These calculated values have been blurred a little, so none is exact.

Approximate HSE06 | a complex of a Mg-on-In substitution and a C-on-O substitution in bixbyite diindium trioxide (Ia-3) (remark: C_O–Mg_In(+5) may not be converged) | metastable (4+/5+) transition level below the conduction band | 0.14 eV
With approximate r2SCAN, the energy to transfer the dopant from the In0.5Al0.5As interior to the interface for In0.5Al0.5As on (001) In0.5Ga0.5As with Bi substitution for As at the interface (1.44×10¹⁴ cm⁻²) is -0.19 eV.
Our approximate r2SCAN estimate of the 3D migration energy Em (upper bound) for S hopping between interstitial positions in zircon-type ZrSiO4 (charge state -2) (remark: In r2SCAN a form with the displaced host atom further from the guest, or the host further rearranged, lies up to 0.7 eV below the lowest compact form) is 0.4 eV.
For a system consisting of HfSSe on Mo0.5W0.5Se2 (remark: this method failed a lab check: barrier for holes), the approximate r²SCAN+rVV10 with HSE06 band edges VBO (Mo0.5W0.5Se2 relative to HfSSe) is 0.60 eV.
This section concerns V(O)-mediated Cl(O) diffusion in α-quartz germanium(IV) oxide (charge state +3) (remark: The guest and the vacancy have formal charges of one sign, so they may repel, and be kept together only by the definition), whose migration energy barrier along the [0 0 1] direction in approximate r2SCAN is about 2.54 eV.
In the approximate HSE06 description of a complex of a B-on-Ga substitution and an Al-on-Ga substitution in wurtzite gallium mononitride (P63mc), the pair binding energy for neutral pair from neutral constituents (isolated defects minus complex) is -0.40 eV.
Note on Pd(111) on top of HfO2(110) (polar orthorhombic hafnia type) (remark: this method failed a lab check: a work of adhesion's change between two substrates): work of interfacial separation per unit area with approximate r²SCAN+rVV10 is about 1.33 J m⁻².
Here the energy of the highest saddle point for an impurity jump for Mg migration by the vacancy mechanism in GaSb (F-43m, zinc-blende, on Ga's site, paired with a vacancy of Ga, charge -4) (remark: The guest and the vacancy have formal charges of one sign, so they may repel, and be kept together only by the definition; In r2SCAN a form with the empty site further from the guest, or the host further rearranged, lies up to 0.1 eV below the lowest compact form; The r2SCAN search in 128 sites also met a path whose top is at only about 1.6 eV) is given by approximate r2SCAN as about 1.15 eV.
Going by approximate r²SCAN+rVV10 with HSE06 band edges, the VBO (WTeS relative to ZrSe2) for the ZrSe2/WTeS vdW heterojunction (remark: this method failed a lab check: barrier for holes) should be about -0.2 eV.
The entry for the Lu2O3(100)/AlN(11-20) interface records the approximate r²SCAN+rVV10 with HSE06 band edges VBO (Lu2O3 relative to AlN) as -0.5 eV.
